{"compound": "LiCl (001) (rock salt type)/Sc (0001) interface", "method": "ML-r²SCAN+rVV10 with HSE06 band edges", "barrier height Φ_Bn [eV]": 2.4}
{"compound": "Si0.53125Ge0.46875/Si0.75Ge0.25 on Si0.53125Ge0.46875(001)", "method": "ML-HSE06 with spin–orbit coupling", "remark": "this method failed a lab check", "valence band offset (first layer relative to the second layer) [eV]": 0.1}
{"compound": "monoclinic YBr₃O₉", "space_group": "P2₁/c", "system": "(112̄) facet", "method": "ML-r²SCAN", "specific surface energy [J m⁻²]": 0.3}
{"compound": "orthorhombic SiBrF₃", "space_group": "Cmc2₁", "system": "(310) facet", "method": "ML-r²SCAN+rVV10", "specific surface energy [J m⁻²]": 0.1}
{"compound": "monoclinic C₆H₅O₄N₃", "space_group": "P2₁/c", "method": "ML-r²SCAN+rVV10", "m_e* [m_e]": 5}
{"compound": "Zr5Pb3 on ZnO(0001)", "method": "ML-r²SCAN with HSE06 band edges", "remark": "this method failed a lab check", "barrier height Φ_Bn [eV]": -0.8}
{"compound": "cubic NiPt₃", "space_group": "Pm3̄m", "system": "(110) facet", "method": "ML-r²SCAN", "r2SCAN-calculated adsorption energy E_ads for CO [eV]": -1.9}
{"compound": "Ge₀.₂₆S₀.₇₄ glass", "method": "an ML model of a learned potential", "specific mass [g/cm^3]": 2.3}
{"compound": "LiInCr2O8", "space_group": "C2/c", "method": "ML-r²SCAN", "remark": "without LO-TO splitting", "ω_max(Γ) [cm^-1]": 1014}
{"compound": "orthorhombic Mn₂La₂Se₅", "space_group": "Ima2", "system": "migration of the Mn vacancy, ion charge: 1, path: the easiest", "method": "ML-HSE06 on a learned potential's paths", "migration energy ΔE_m [eV]": 0.8}
{"compound": "ZrCoNi14", "space_group": "Pm", "method": "ML-r²SCAN", "B_0 [GPa]": 203}
{"compound": "Lu2SiO5", "space_group": "P21/c", "system": "interstitial Br", "method": "an ML model of the study of a defect (r²SCAN, against HSE06's band edges)", "remark": "further charges may be stable", "defect formation energy for a midgap Fermi level, minimized over the allowed atomic chemical potentials [eV]": 4.1}
{"compound": "amorphous Co78Ge12Zr10 oxide", "method": "ML-r²SCAN+rVV10", "remark": "a learned potential made the glass", "gravimetric density [g/cm^3]": 5.4}
{"compound": "NaHgCdInTe4", "space_group": "I-4", "system": "(110) surface", "method": "ML-r²SCAN", "specific surface energy [J m⁻²]": 0.2}
{"compound": "monoclinic TaZrScO₆", "space_group": "P2₁/c", "method": "ML-PBE0", "estimated energy gap [eV]": 6.3}
{"compound": "tetragonal Ni₂B", "space_group": "I4/mcm", "method": "ML-GGA-PBEsol", "ρ(300 K) [μΩ·cm]": 8}
{"compound": "trigonal AlGaP₂", "space_group": "P3m1", "system": "migration of the P vacancy, ion charge: -3, path: the easiest", "method": "ML-r²SCAN on a learned potential's paths", "migration energy ΔE_m [eV]": 1.9}
{"compound": "monoclinic CsBiCl₃O₁₀H", "space_group": "P2₁/c", "method": "ML-r²SCANh", "static dielectric constant κ": 9}
{"compound": "Mn3Si", "space_group": "I4/mmm", "system": "Si migration by the vacancy mechanism, path: the easiest", "method": "ML-r²SCAN on a learned potential's paths", "migration energy ΔE_m [eV]": 1.6}
{"compound": "hexagonal Dy₂O₂S", "space_group": "P6₃/mmc", "system": "(101̄1) facet", "method": "ML-r²SCAN+rVV10", "remark": "4f levels left out", "E_vac − E_VBM [eV]": 5.3}
{"compound": "Ti3Co2Ni2Sb4", "space_group": "R3m", "method": "ML-r²SCAN", "shear modulus G [GPa]": 67}
{"compound": "VN (001) (rock salt type)/Cu (001) interface", "method": "ML-r²SCAN+rVV10", "remark": "this method failed a lab check", "work of separation (WoS) [J m⁻²]": 1.9}
{"compound": "monoclinic NpHBr₂", "space_group": "Cm", "method": "ML-r²SCAN+rVV10", "hole effective mass m_h* [m_e]": 21}
{"compound": "CH4LiN3", "space_group": "P21/c", "system": "(100) surface, from the bulk band edges", "method": "ML-r²SCAN", "E_vac − E_VBM [eV]": 4.9}